Machine-learning estimates, not calculations

[surrogate r2SCAN+rVV10] titanium(10-10)/TmTl(111) interface: interface separation energy = 2.87 J/m²
[surrogate r2SCAN+rVV10] Ti2InN(0001)/potassium(111) interface: interface separation energy = 1.08 J/m²
[surrogate r2SCAN+rVV10] palladium tetrafluoride (010)/barium metasilicate (001) interface: interface separation energy = 1.04 J/m²
[surrogate r2SCAN+rVV10] Li2AgSb(110)/gadolinium niobate (110) interface: interface separation energy = 0.98 J/m²
[surrogate r2SCAN+rVV10] rubidium trisulfide (110)/cubic zinc sulfide (111)B interface: interface separation energy = 0.68 J/m²
[surrogate r2SCAN+rVV10] Fm-3m Cu(100) on P4/nmm LaCuOS(001) (remark: this method failed a lab check: work of separation): interface separation energy = 1.89 J/m²
[surrogate r2SCAN+rVV10] MgAu(110)/dicobalt silicide (101) interface: interface separation energy = 2.72 J/m²
[surrogate r2SCAN+rVV10] Fm-3m PrH2(110) on Fm-3m ScAs(100): interface separation energy = 1.23 J/m²
[surrogate r2SCAN+rVV10] AlB2-type yttrium disilicide (10-10)/tin(100) interface: interface separation energy = 1.09 J/m²
[surrogate r2SCAN+rVV10] SrHg(110)/platinum silicide (100) interface: interface separation energy = 2.19 J/m²
[surrogate r2SCAN+rVV10] Pm-3m TmIn3(100) on Fm-3m Pt(100): interface separation energy = 4.41 J/m²
[surrogate r2SCAN+rVV10] CuPd(110) bonded to Ti-terminated Mn5Si3-type pentatitanium trisilicide (0001) (remark: this method has passed no lab check, and failed one on pairs that react): work of interfacial separation per unit area = 3.97 J/m²
[surrogate r2SCAN+rVV10] Ta3Al2C(100)/lithium(110) interface: interface separation energy = 2.29 J/m²
[surrogate r2SCAN+rVV10] YMg(100)/iridium(110) interface: interface separation energy = 5.22 J/m²
[surrogate r2SCAN+rVV10] AuZn(100)/zinc monoantimonide (100) interface (remark: this method failed a lab check: work of separation): interface separation energy = 1.17 J/m²
[surrogate r2SCAN+rVV10] rubidium bromide (100)/SrZn2P2(0001) interface: interface separation energy = 0.37 J/m²